{"compound": "a-La56Te33Ge6Ag5", "method": "ML-r²SCAN+rVV10", "remark": "a learned potential made the glass", "formation energy relative to the pure elements [eV per atom]": -1.09}
{"compound": "a-Mg0.65Si0.35O1.12N0.15", "method": "ML-r²SCAN+rVV10", "remark": "a learned potential made the glass", "formation energy relative to the pure elements [eV per atom]": -2.74}
{"compound": "a-Ge63S34Se3", "method": "ML-r²SCAN+rVV10", "remark": "a learned potential made the glass", "formation energy relative to the pure elements [eV per atom]": -0.05}
{"compound": "a-SnO2-Ga2O3-In2O3-ZnO (molar ratio 77.3:8.5:5.1:9.1)", "method": "ML-r²SCAN+rVV10", "remark": "a learned potential made the glass", "formation energy relative to the pure elements [eV per atom]": -1.77}
{"compound": "B20W80 metallic glass", "method": "ML-r2SCAN", "remark": "a learned potential made the glass", "formation energy relative to the pure elements [eV per atom]": 0.21}
{"compound": "amorphous Fe85B6Ta3Co6", "method": "ML-r2SCAN", "remark": "a learned potential made the glass", "formation energy relative to the pure elements [eV per atom]": 0.11}
{"compound": "a-Ga2O3-GeO2-SnO2 (molar ratio 30.7:35.3:34)", "method": "ML-r²SCAN+rVV10", "remark": "a learned potential made the glass", "formation energy relative to the pure elements [eV per atom]": -1.83}
{"compound": "a-Na2O-SiO2-Al2O3-P2O5 (molar ratio 31.1:51.9:10.4:6.7)", "method": "ML-r²SCAN+rVV10", "remark": "a learned potential made the glass", "formation energy relative to the pure elements [eV per atom]": -2.75}
{"compound": "a-Nb2O5-BaO-HfO2-In2O3 (molar ratio 26.5:49:21.9:2.6)", "method": "ML-r²SCAN+rVV10", "remark": "a learned potential made the glass", "formation energy relative to the pure elements [eV per atom]": -3.20}
{"compound": "a-Ge43Se39Ga18", "method": "ML-r²SCAN+rVV10", "remark": "a learned potential made the glass", "formation energy relative to the pure elements [eV per atom]": -0.19}
{"compound": "a-Te31Se26As24Ge19", "method": "ML-r²SCAN+rVV10", "remark": "a learned potential made the glass", "formation energy relative to the pure elements [eV per atom]": 0.00}
{"compound": "a-ZnO-Ga2O3-WO3 (molar ratio 80.6:7.5:11.8)", "method": "ML-r²SCAN+rVV10", "remark": "a learned potential made the glass", "formation energy relative to the pure elements [eV per atom]": -1.76}
{"compound": "a-In2O3-TeO2-MgO-WO3 (molar ratio 47.1:32.4:10.3:10.3)", "method": "ML-r²SCAN+rVV10", "remark": "a learned potential made the glass", "formation energy relative to the pure elements [eV per atom]": -1.81}
{"compound": "amorphous Fe78P16Si6", "method": "ML-r2SCAN", "remark": "a learned potential made the glass", "formation energy relative to the pure elements [eV per atom]": -0.11}
{"compound": "amorphous Ge36Sb34Bi23Se7", "method": "ML-r²SCAN+rVV10", "remark": "a learned potential made the glass", "formation energy relative to the pure elements [eV per atom]": 0.09}
{"compound": "amorphous Nb45Ti42Al13 oxide", "method": "ML-r²SCAN+rVV10", "remark": "a learned potential made the glass", "formation energy relative to the pure elements [eV per atom]": -3.06}
{"compound": "amorphous Bi2O3-doped La2O3 (8 mol% Bi2O3)", "method": "ML-r²SCAN+rVV10", "remark": "a learned potential made the glass", "formation energy relative to the pure elements [eV per atom]": -3.46}
{"compound": "a-Co40Si34N13Ta13", "method": "ML-r2SCAN", "remark": "a learned potential made the glass", "formation energy relative to the pure elements [eV per atom]": -0.29}
{"compound": "a-Nb2O5-Ga2O3-TiO2 (molar ratio 84.3:11.8:3.9)", "method": "ML-r²SCAN+rVV10", "remark": "a learned potential made the glass", "formation energy relative to the pure elements [eV per atom]": -2.77}
{"compound": "amorphous Hf45La44Ba11 oxide", "method": "ML-r²SCAN+rVV10", "remark": "a learned potential made the glass", "formation energy relative to the pure elements [eV per atom]": -3.70}
{"compound": "a-As52Sb22Te17Sn9", "method": "ML-r²SCAN+rVV10", "remark": "a learned potential made the glass", "formation energy relative to the pure elements [eV per atom]": 0.07}
{"compound": "a-N58Zr31Fe11", "method": "ML-r2SCAN", "remark": "a learned potential made the glass", "formation energy relative to the pure elements [eV per atom]": -1.30}
{"compound": "a-P2O5-ZnO-Ta2O5 (molar ratio 33.1:52.9:14)", "method": "ML-r²SCAN+rVV10", "remark": "a learned potential made the glass", "formation energy relative to the pure elements [eV per atom]": -2.41}
{"compound": "amorphous Al21Se52Te27", "method": "ML-r²SCAN+rVV10", "remark": "a learned potential made the glass", "formation energy relative to the pure elements [eV per atom]": -0.37}